* W5Mn2B6 (space group Amm2), (111) surface: ML-r2SCAN surface energy σ 2.57 J m⁻²